Learned estimates of DFT results for known or invented materials (not simulated directly):

Compound, Symmetry, Method, Formation energy [eV per atom]
trigonal CoWO6Ga, #147, ML-r²SCAN+U, -1.8